Surrogate-model predictions

YP(100) (Fm3̄m)/K(100) (Im3̄m) by estimated r²SCAN+rVV10 => work of separation (WoS) 0.44 J/m2
P-6m2 WC(11-20) on Cmcm ZrGe2(001) by estimated r²SCAN+rVV10 => work of separation (WoS) 3.18 J/m2
ZrB₂(0001) (P6/mmm)/FePt(001) (P4/mmm) by estimated r²SCAN+rVV10 => work of separation (WoS) 5.65 J/m2
YSi(111) (Cmcm)/Th(111) (Fm3̄m) by estimated r²SCAN+rVV10 => work of separation (WoS) 2.04 J/m2
I4/mmm Pt2Si(100) on R-3m CuCrO2(1-102) by estimated r²SCAN+rVV10 (remark: this method failed a lab check: work of separation) => work of separation (WoS) 1.38 J/m2
W₂B(101) (I4/mcm)/LaSF(101) (P4/nmm) by estimated r²SCAN+rVV10 (remark: this method failed a lab check: work of separation) => work of separation (WoS) 1.6 J/m2
SmRh(110) (Pm3̄m)/TaNi₂(001) (I4/mmm) by estimated r²SCAN+rVV10 => work of separation (WoS) 3.4 J/m2
Pnma TiSi(001) on Cmcm YGe(001) by estimated r²SCAN+rVV10 => work of separation (WoS) 1.75 J/m2
IrGe₄(101̄1) (P3₁21)/InGaO₃(0001) (P6₃/mmc) by estimated r²SCAN+rVV10 (remark: this method failed a lab check: work of separation) => work of separation (WoS) 1.12 J/m2
Nb₅Se₄(110) (I4/m)/Ni₃Si(110) (Pm3̄m) by estimated r²SCAN+rVV10 => work of separation (WoS) 2.45 J/m2
V(111) (Im3̄m)/ScF₃(110) (Pm3̄m) by estimated r²SCAN+rVV10 (remark: this method failed a lab check: work of separation) => work of separation (WoS) 1.29 J/m2
NaAlF₄(010) (Cmcm)/BN(100) (F4̄3m) by estimated r²SCAN+rVV10 => work of separation (WoS) 0.6 J/m2